Properties predicted by machine learning for known or invented materials.

Germanium at the arsenic position in monoclinic zinc diarsenide was studied in ML-DD-RSH-CAM (remark: further charges may be stable), where its transition level above valence band (0/-1) equals 0.2 eV. Rb vacancy in RbNaNi3S4 (Cmme) was studied in ML-r2SCAN+rVV10 with HSE06 band edges (remark: further charges may be stable), where its transition level above valence band (0/-1) equals 0.5 eV. Within ML-r2SCAN+rVV10 with HSE06 band edges, Se vacancy in Sb4Se5S (P21) (remark: further charges may be stable) is found to have a transition level above valence band (0/-1) of 1.1 eV. Hydrogen in an interstitial position in CuBaTeF (No. 129) was studied in ML-r2SCAN with HSE06 band edges (remark: further charges may be stable), where its transition level above valence band (0/-1) equals 0.8 eV. Within ML-r2SCAN with HSE06 band edges, W on Ta's site in CsTaO3 (C2/m) (remark: further charges may be stable) is found to have a transition level above valence band (0/-1) of 4.8 eV. Within ML-HSE06, antimony at the tellurium position in ZnTe (zinc telluride) (No. 186) (remark: further charges may be stable) is found to have a transition level above valence band (0/-1) of 0.2 eV. Within ML-HSE06, antisite lanthanum on the nitrogen sublattice in La17O21N3 (No. 1) (remark: further charges may be stable) is found to have a transition level above valence band (0/-1) of 3.0 eV. Within ML-DD-RSH-CAM, aluminum at the titanium position in TiSr2O3F2 (No. 129) (remark: further charges may be stable) is found to have a transition level above valence band (0/-1) of 2.1 eV. Within ML-r2SCAN with HSE06 band edges, fluorine at the oxygen position in MoAlO3 (No. 162) (remark: further charges may be stable) is found to have a transition level above valence band (0/-1) of 3.4 eV. Arsenic at the tellurium position in TeO2 (tellurium(IV) oxide) (No. 19) was studied in ML-r2SCAN with HSE06 band edges (remark: further charges may be stable), where its transition level above valence band (0/-1) equals 1.3 eV. Within ML-r2SCAN with HSE06 band edges, silicon at the tantalum position in gamma-Ta2Ba4O9 (No. 176) (remark: further charges may be stable) is found to have a transition level above valence band (0/-1) of 1.6 eV. Within ML-r2SCAN with HSE06 band edges, N on S's site in IrSbS (Pbca) (remark: further charges may be stable) is found to have a transition level above valence band (0/-1) of 0.6 eV. Within ML-r2SCAN+rVV10 with HSE06 band edges, Li on Mg's site in NaHo2Mg6TlS11 (Fm-3m) (remark: further charges may be stable; 4f levels left out) is found to have a transition level above valence band (0/-1) of 0.3 eV. Within ML-r2SCAN with HSE06 band edges, a vacant oxygen site in CaWO4 (calcium wolframate) (No. 125) (remark: further charges may be stable) is found to have a transition level above valence band (0/-1) of 5.0 eV. Within ML-r2SCAN+rVV10 with HSE06 band edges, Cu on Mg's site in Ag2MgGeTe4 (R-3) (remark: further charges may be stable) is found to have a transition level above valence band (0/-1) of 0.2 eV. Interstitial Co in RaCo2O4 (Pnma) was studied in ML-HSE06 (remark: further charges may be stable), where its transition level above valence band (0/-1) equals 2.6 eV. Within ML-r2SCAN with HSE06 band edges, silicon at the arsenic position in ErAsO4 (No. 14) (remark: further charges may be stable; 4f levels left out) is found to have a transition level above valence band (0/-1) of 1.5 eV. Lithium at the cadmium position in CdCs6Se4 (No. 186) was studied in ML-r2SCAN+rVV10 with HSE06 band edges (remark: further charges may be stable), where its transition level above valence band (0/-1) equals 0.9 eV. Within ML-DD-RSH-CAM, Li on Zn's site in Mg2ZnSe2S (Cmc21) (remark: further charges may be stable) is found to have a transition level above valence band (0/-1) of 1.1 eV. N on S's site in AgZn2AlS4 (I-42m) was studied in ML-r2SCAN+rVV10 with HSE06 band edges (remark: further charges may be stable), where its transition level above valence band (0/-1) equals 0.7 eV. Within ML-HSE06, nickel at the tin position in Sr2SnO4 (distrontium stannate) (No. 64) (remark: further charges may be stable) is found to have a transition level above valence band (0/-1) of 1.5 eV. Magnesium at the antimony position in KSb2 (No. 12) was studied in ML-r2SCAN+rVV10 with HSE06 band edges (remark: further charges may be stable), where its transition level above valence band (0/-1) equals 0.1 eV. Nitrogen at the oxygen position in BiHS2O6 (No. 9) was studied in ML-HSE06 (remark: further charges may be stable), where its transition level above valence band (0/-1) equals 1.5 eV. Within ML-r2SCAN with HSE06 band edges, antisite nitrogen on the indium sublattice in InYN2 (No. 122) (remark: further charges may be stable) is found to have a transition level above valence band (0/-1) of 2.0 eV. Antisite sulfur on the silicon sublattice in SiS2 (silicon(IV) sulfide) (No. 142) was studied in ML-r2SCAN+rVV10 with HSE06 band edges (remark: further charges may be stable), where its transition level above valence band (0/-1) equals 2.3 eV. Ga vacancy in CdNdGaO4 (P212121) was studied in ML-r2SCAN with HSE06 band edges (remark: further charges may be stable; 4f levels left out), where its transition level above valence band (0/-1) equals 1.6 eV. A vacant hafnium site in HfYKS4 (No. 63) was studied in ML-r2SCAN+rVV10 with HSE06 band edges (remark: further charges may be stable), where its transition level above valence band (0/-1) equals 1.2 eV. Antisite vanadium on the samarium sublattice in SmVO4 (samarium orthovanadate) (No. 46) was studied in ML-r2SCAN with HSE06 band edges (remark: further charges may be stable; 4f levels left out), where its transition level above valence band (0/-1) equals 3.4 eV. A vacant oxygen site in Mg2K4Cs2O5 (No. 12) was studied in ML-HSE06 (remark: further charges may be stable), where its transition level above valence band (0/-1) equals 4.1 eV. Hydrogen in an interstitial position in CaSi4O9 (No. 59) was studied in ML-HSE06 (remark: further charges may be stable), where its transition level above valence band (0/-1) equals 4.5 eV. Sb vacancy in Be2Si2SbAs3 (C2) was studied in ML-HSE06 (remark: further charges may be stable), where its transition level above valence band (0/-1) equals 0.9 eV. Within ML-r2SCAN with HSE06 band edges, beryllium at the boron position in β-tin(II) tetraborate (remark: further charges may be stable) is found to have a transition level above valence band (0/-1) of 0.9 eV.